Estimates, from a fitted model

Columns: ML-estimated formation enthalpy per atom [eV/atom]; ML-estimated atomic volume Ω [Å³]; ML-estimated hardness [gigapascals]; ML-estimated Debye temperature Θ_D [kelvin]
CsMgCBr7: -1.0 33.3 0.68 114
EuGe2: -0.62 23.3 2.27 237
SiB: -0.07 11.55 18.8 909
Ba1 O6 Se2: -1.5 16.38 2.32 219
Ga1 K2 O12 Si4 Tb1: -3.1 14.48 6.8 469
Ge2 O14 Ti5: -2.9 10.45 9.8 704
LiFe2F7: -2.7 11.58 2.86 430
CsTcO4: -1.8 20.6 1.35 170
Co6.37Mo6.63: -0.03 13.02 7.9 422
O8 S2 Si1: -1.8 11.63 5.2 510
Co1 Zn4: -0.11 14.16 3.80 353
orthorhombic Sn1 Zn2 (space group Pnnm): -0.01 20.8 2.45 254
Al1 Ca1 Cl1 O4 Si1: -3.2 12.64 5.9 599
Ba7 Li2: -0.02 54.9 0.477 116
C3 N6 Y2: -0.8 14.42 5.8 432
CoPtSi2: -0.55 13.19 7.3 406
NiH6MoO7: -1.3 9.49 2.40 398
In3 Ni1: -0.17 20.6 3.13 242
C1 Ni2: 0.07 9.23 7.2 448
H6 Y1 Yb1: -0.59 9.55 5.2 404
cubic Nb0.01Ta0.99C0.996 (space group Fm-3m): -0.75 10.97 16.5 594
Si0.32Ge0.68: -0.03 21.7 8.4 424
Cr1 Eu1 F6: -3.5 13.72 4.49 305
Gd2 O6 W1: -3.2 13.19 6.4 379
Ho1 O3 Rh1: -2.5 11.29 13.0 419
Cs3 P1: -0.39 43.2 0.64 108
Al1 Cr1: -0.16 13.47 4.62 543
Fe2 Se1 Sn1 Te3: -0.26 25.3 1.63 178
Bi(SbI6)I2: -0.29 43.6 0.58 101
Ho7 K2: 0.03 39.7 0.54 134
Ca4 Re1 Sn3: -0.53 27.9 2.76 244
BiS0.6Te0.4Br: -0.50 29.7 0.81 142